Estimated by a model fitted to DFT

surrogate r2SCAN+rVV10 predicts that perovskite yttrium scandate (100) covered by cubic ZrRh3(110) (remark: this method failed a lab check: work of separation) has a work of separation of 2.2 J/m2.
surrogate r2SCAN+rVV10 predicts that trigonal InSiTe3(0001) covered by orthorhombic Ru2Si(100) (remark: this method failed a lab check: work of separation) has a work of separation of 2.3 J/m2.